Calculated results with some random noise added

Crystal & Space group & System & Method & Remark & Result \\
\hline
HfZrO4 & Pc & C_O-Mg_Hf complex, an ordered alloy & approximate HSE06 & - & charge-conserving binding energy for C_O(+1) + Mg_Hf(-2) → C_O–Mg_Hf(-1) 0.68 eV \\
polar orthorhombic HfO2 & - & substitutional Ti on the Hf site and the N-on-O substitution on neighbouring sites & approximate HSE06 & - & binding energy associated with N_O(+3) + Ti_Hf(0) → N_O–Ti_Hf(+3) 1.12 eV \\
wurtzite GaN & - & Mn_Ga-Li_i complex & approximate HSE06 & - & binding energy for Mn_Ga(0) + Li_i(+1) → Mn_Ga–Li_i(+1) 0.03 eV \\
baddeleyite (ZrO2) & - & complex of Cl on the O site and Y on the Zr site & approximate HSE06 & the host may rearrange around Cl_O–Y_Zr(+2); the host may rearrange around Cl_O(+3) & binding energy (positive if they attract) (Cl_O(+3) + Y_Zr(-1) → Cl_O–Y_Zr(+2)) 0.87 eV \\
silicon & - & nearest-neighbor pair of a Cr atom at an interstitial site and a Ga atom occupying a Si site & approximate HSE06 & - & binding energy (positive if they attract) (Ga_Si(-1) + Cr_i(+1) → Ga_Si–Cr_i(0)) 0.55 eV \\